A machine-learned model estimated all of the following values to approximate the stated functional; they are not calculations or measurements. Some random noise has been added.

The short answer is that the ML-estimated r2SCAN interfacial segregation energy for one Ti atom in an interstitial position at the Si(111) face beneath a layer of Mo (remark: an idealized interface) is -2.4 eV.
The ML-estimated r2SCAN result for the interface segregation energy of the In_Si substitutional defect at the junction of Mn5Ge3 (Mn5Si3 type) and SiGe(110) (remark: an idealized interface) is -1.1 eV.
Method: ML-estimated r2SCAN; property: best-site segregation energy; structure: interstitial Nb at the plane of contact between Ti5Ge3 and Ge(001) (remark: an idealized interface); value: -3.5 eV.
When Al on the Si sublattice in the interfacial region of Co (hcp)/Si(001) (remark: an idealized interface) is treated with ML-estimated r2SCAN, the segregation energy is about -1.8 eV.
System: an interstitial Ag atom at the boundary between Si(111) and a film of Rh2Sn (remark: an idealized interface); functional: ML-estimated r2SCAN; interface segregation energy (lowest-energy interface site minus semiconductor bulk site): about -2.5 eV.
The ML-estimated r2SCAN dopant segregation energy (positive if the dopant prefers the semiconductor interior to every interface site) for one As atom in place of a host Si atom where Ti2Pd3 (relaxed from COD 1522188) meets SiGe(001) (remark: an idealized interface) is -1.00 eV.
The table lists the ML-estimated r2SCAN segregation energy for one Hf atom in an interstitial position at the interface of Ge(001) with an overlayer of Er3Si5 (remark: an idealized interface) as about -1.8 eV.
Here the interfacial segregation energy (energy at the preferred interface site, taking the semiconductor interior as zero) for one Sc atom in an interstitial position in the interfacial region of Be/Ge(111) (remark: an idealized interface) is given by ML-estimated r2SCAN as about -1.8 eV.
With the ML-estimated r2SCAN functional, the segregation energy (best interface site versus semiconductor bulk, negative values favour pile-up) for the Zr2Si/Ge(111) heterointerface hosting the Ga_Ge substitutional defect (remark: an idealized interface) works out to -0.6 eV.
Based on ML-estimated r2SCAN, the interface segregation energy (referenced to the dopant inside the semiconductor, negative if the best interface site attracts it) for Se at a site normally held by Si at the plane of contact between ScSb (relaxed from COD 1527139) and Si(001) (remark: an idealized interface) is estimated at about -2.2 eV.
